Estimates, from a fitted model

ML-estimated enthalpy of formation from the elements [eV/atom]:
La2Cu: -0.12
Na2CdXeCl6: -1.38
IrH: 0.15
In0.05Ga0.95N: -0.68
C12Cl10O: -0.15
HoIO (P4/nmm): -3.01
CdNi3 (No. 221): -0.01
SeSb: -0.23